Estimated by a model fitted to DFT

4H-SiC, substitutional Fe on the Si sublattice diffusing with a Si vacancy with charge +1
functional: estimated HSE06
migration barrier: 5.35 eV